Machine-learning estimates, not calculations

1. cubic Cu(111)/orthorhombic LaRh(010) stack: estimated r2SCAN+rVV10 work of separation (WoS) 2.26 J m⁻²
2. Co(0001) on Sr-ended SrSnO3(010) (orthorhombic perovskite structure): estimated r2SCAN+rVV10 (remark: this method failed a lab check: a work of adhesion's change between two substrates) interfacial cleavage energy 1.1 J m⁻²